Calculated results with some random noise added

At the approximate HSE06 level, the Si_Al-V_Al pair in wurtzite AlN (remark: v_Al can rearrange into a lower defect) shows an energy released by the reaction Si_Al(+1) + v_Al(-1) → Si_Al–v_Al(0) of 1.04 eV.

At the approximate HSE06 level, the C_P-V_P complex in zinc-blende InP shows a defect-pair binding energy for C_P(-1) + v_P(+3) → C_P–v_P(+2) of 0.93 eV.

According to approximate HSE06, beryllium replacing a gallium atom paired with zinc on the gallium site in monoclinic Ga2O3 (remark: the host may rearrange around Be_Ga–Zn_Ga(+2)) has a pair binding energy for a Fermi level at the host's own trapped hole's level of 0.44 eV.

According to approximate HSE06, F on the O site next to Lu in place of one Hf atom in monoclinic HfO2 has a reaction energy gain for F_O(+1) + Lu_Hf(0) → F_O–Lu_Hf(+1) of -0.13 eV.

At the approximate HSE06 level, C on O's site next to Sr on Zr's site in monoclinic ZrO2 (P21/c) (remark: the host may rearrange around C_O(+4)) shows a stabilization energy of the pair in C_O(+4) + Sr_Zr(-2) → C_O–Sr_Zr(+2) of 2.36 eV.

At the approximate HSE06 level, N on the O site next to a H atom at an interstitial site in rutile SnO2 (P42/mnm) (remark: N_O–H_i(+5) may not be converged; the host may rearrange around N_O–H_i(+5); N_O(+4) may not be converged; the host may rearrange around N_O(+4)) shows an energy released by the reaction N_O(+4) + H_i(+1) → N_O–H_i(+5) of -1.01 eV.

At the approximate HSE06 level, Zn on the In sublattice directly beside the F_i defect in bixbyite In2O3 (remark: Zn_In–F_i(+1) can rearrange into a lower defect; Zn_In–F_i can rearrange into a lower defect; the host may rearrange around Zn_In(+1); F_i can rearrange into a lower defect) shows a charge-conserving binding energy for Zn_In(+1) + F_i(0) → Zn_In–F_i(+1) of 0.54 eV.

At the approximate HSE06 level, the N-on-C substitution paired with Al on the Si sublattice at nearest-neighbour distance in 3C-SiC shows a complex binding energy, Al_Si(-1) + N_C(+1) → Al_Si–N_C(0) of 0.73 eV.